Surrogate-model predictions

| Crystal | Space group | Case | Functional | Result |
|---|---|---|---|---|
| diamond cubic elemental silicon | No. 227 | (Au_Si–Pt_Si) defect complex | ML-predicted HSE06 hybrid DFT | association energy for Au_Si′ + Pt_Si′ -> (Au_Si–Pt_Si)′′ (positive means attraction) 1.39 eV |
| BN | F-43m | C on N's site next to Mn on B's site | ML-estimated HSE06 hybrid DFT | association energy for neutral defects (positive means attraction) 2.37 eV |
| θ-aluminium oxide | No. 12 | (Mg_Al–Re_Al) defect complex | ML-estimated HSE06 hybrid DFT | association energy for neutral defects (positive means attraction) 4.08 eV |
| zinc-blende GaP | F-43m | Sb on Ga's site next to W on Ga's site | ML-predicted HSE06 hybrid DFT | association energy for Sb_Ga•• + W_Ga× -> (Sb_Ga–W_Ga)•• (positive means attraction) 0.12 eV |